Fm-3m Ir(110) on P-3m1 MgO2H2(0001)
functional: ML-r2SCAN+rVV10 with HSE06 band edges
remark: this method failed a lab check
n-type SBH: 3.1 eV

Ca₂IrO₄ (I4₁/acd)
functional: ML-r2SCAN
predicted band gap Eg: 0.0 eV

P-3m1 Ag₂F (10-10)/P2₁/c CaTiSiO₅ (100) interface
functional: ML-r2SCAN+rVV10 with HSE06 band edges
remark: this method failed a lab check
n-type SBH: 1.5 eV

monolayer WSe₂/Au (111) interface
functional: ML-r2SCAN+rVV10
energy per unit area to separate the interface into unrelaxed slabs: 0.6 J m⁻²

InGa₂AlS₆ (C2/c)
functional: ML-r2SCAN+rVV10
predicted band gap Eg: 1.6 eV

Fe₂₁Ga₂B₆(100) surface (Fm-3m)
functional: ML-r2SCAN
γ_surf: 2.4 J m⁻²

RbBa₂Au₇ (Cmmm)
functional: ML-r2SCAN
predicted band gap Eg: 0.0 eV

P3₂21 SiO₂ (10-10) covered by P31c Si₃N₄ (10-10)
functional: ML-r2SCAN+rVV10
remark: this method failed a lab check
W_sep: 4.0 J m⁻²

Cm InGa₃N₄ (010) [wurtzite (11-20)]/R-3m B₆As (10-11) heterointerface
functional: ML-r2SCAN+rVV10 with HSE06 band edges
valence band offset of the film with respect to the substrate: -0.2 eV

film of CuZn (110) on La₂SiO₅ (100) (X1 oxyorthosilicate structure)
functional: ML-r2SCAN+rVV10 with HSE06 band edges
n-type SBH: 2.8 eV

Gd3Al7FeCo3S19 (Cc)
functional: ML-r2SCAN
B0: 61 GPa

VCdSb3MoO11 (P21)
functional: ML-r2SCAN+U+rVV10
predicted band gap Eg: 2.4 eV